## PrNb2B6 in Immm
ML-r2SCAN results
stiffness coefficient c12: 108 GPa

## Mg₄CuIn in C2/c, monoclinic
ML-r2SCAN results
stiffness coefficient c12: 32 GPa

## Y₂CoAl₃ in P6₃/mmc, hexagonal
ML-r2SCAN results
stiffness coefficient c12: 44 GPa

## Ba7Ca7Sb3As3N4 in I4/mmm
ML-r2SCAN+rVV10 results
stiffness coefficient c12: 31 GPa

## Mn₄N in Imma, orthorhombic
ML-r2SCAN results
stiffness coefficient c12: 49 GPa

## SrCaMgSbAs in Cmc2₁, orthorhombic
ML-r2SCAN+rVV10 results
stiffness coefficient c12: 28 GPa

## TiNbInC in P-6m2
ML-r2SCAN results
stiffness coefficient c12: 77 GPa

## Tl3FeS3 in P21/m
ML-r2SCAN results
stiffness coefficient c12: 13 GPa

## Mg₁₄CrBi in R3̄m, rhombohedral
ML-r2SCAN results
stiffness coefficient c12: 27 GPa

## CsPtAuSe3 in P21/m
ML-r2SCAN+rVV10 results
stiffness coefficient c12: 21 GPa

## Zr₅RhMg₄ in P4/mmm, tetragonal
ML-r2SCAN results
stiffness coefficient c12: 68 GPa

## Cu₄TiN₄ in I4̄2m, tetragonal
ML-r2SCAN+rVV10 results
stiffness coefficient c12: 115 GPa

## AgInSe₂ in P4̄m2, tetragonal
ML-r2SCAN+rVV10 results
stiffness coefficient c12: 36 GPa

## TbRhCu in P6̄2m, hexagonal
ML-r2SCAN results
stiffness coefficient c12: 98 GPa

## K₂RuONBr₅ in Pnma, orthorhombic
ML-r2SCAN results
stiffness coefficient c12: 12 GPa

## La₃Rh₂B₂N₃ in I4/mmm, tetragonal
ML-r2SCAN results
stiffness coefficient c12: 133 GPa

## La₃AgZn in C2/m, monoclinic
ML-r2SCAN results
stiffness coefficient c12: 29 GPa

## ZrRhTeO₆ in P3̄1c, trigonal
ML-r2SCAN results
stiffness coefficient c12: 152 GPa

## Sr₂Fe₂CuNiAs₄ in P4̄m2, tetragonal
ML-r2SCAN results
stiffness coefficient c12: 32 GPa

## MgAgZn2Al2 in P-3m1
ML-r2SCAN results
stiffness coefficient c12: 67 GPa

## Ca3Pd6Zn2 in Im-3m
ML-r2SCAN results
stiffness coefficient c12: 65 GPa

## YAu₆Cr in C2/m, monoclinic
ML-r2SCAN results
stiffness coefficient c12: 111 GPa

## Ca5Rh3F in I4/mcm
ML-r2SCAN results
stiffness coefficient c12: 39 GPa

## SrNi₂F₆ in P3̄1m, trigonal
ML-r2SCAN+U results
stiffness coefficient c12: 70 GPa

## monazite LaCrO₄
ML-r2SCAN+U results
stiffness coefficient c12: 78 GPa

## LiCeYS₄ in Imma, orthorhombic
ML-r2SCAN+rVV10 results
stiffness coefficient c12: 35 GPa

## La3Zn3Pd5Au13 in Pmc21
ML-r2SCAN results
stiffness coefficient c12: 104 GPa

## Sr₃YFe₄Mo₂O₁₆ in Pna2₁, orthorhombic
ML-r2SCAN+U results
stiffness coefficient c12: 105 GPa

## Zr₆Nb₂₃ in Fm3̄m, cubic
ML-r2SCAN results
stiffness coefficient c12: 126 GPa

## Sr₃TaCN₅ in P3̄, trigonal
ML-r2SCAN results
stiffness coefficient c12: 54 GPa

## Sr₂Ca₃Ni₂₀Ag₂₅ in C2/c, monoclinic
ML-r2SCAN results
stiffness coefficient c12: 77 GPa

## Ag₂ZnSiTe₃Se in Cm, monoclinic
ML-r2SCAN+rVV10 results
stiffness coefficient c12: 30 GPa